ML estimates (not first-principles results):

Calculations on NiP on Ge(110) with ML-r²SCAN yield an interfacial energy γ of 1.02 J m⁻². With ML-r²SCAN, we obtain for TiIr3 on GaN(000-1) an interfacial energy γ of 1.59 J m⁻². Calculations on PdSi in contact with GaN(000-1) with ML-r²SCAN yield an interfacial energy γ of 1.17 J m⁻². Calculations on Be5Au on AlP(110) with ML-r²SCAN yield an interfacial energy γ of 1.11 J m⁻². Calculations on CaAg in contact with N-terminated diamond(001) with ML-r²SCAN yield an interfacial energy γ of 1.87 J m⁻². Calculations on MoSi<sub>2</sub> in contact with AlGaAs<sub>2</sub>(001) with ML-r²SCAN yield an interfacial energy γ of 2.03 J m⁻². Calculations on CuAl in contact with H-terminated diamond(001) with ML-r²SCAN yield an interfacial energy γ of 1.64 J m⁻². With ML-r²SCAN, we obtain for V<sub>5</sub>Si<sub>3</sub> in contact with CdS(000-1) an interfacial energy γ of 0.85 J m⁻².